Task: estimate the ML-r²SCAN with HSE06's shift result for amorphous Si46Hf30Mo24 oxide (remark: a learned potential made the glass; this method failed a lab check).
Answer: predicted optical gap E_opt from Tauc extrapolation 4.26 eV